Estimated by a model fitted to DFT

Crystal  Case  Method  Remark  Transition level above valence band (+4/+3) [eV]
baddeleyite-type HfO2  one Mn atom in an interstitial position next to P substituting for Hf  ML-predicted HSE06  shallow levels aren't counted  1.96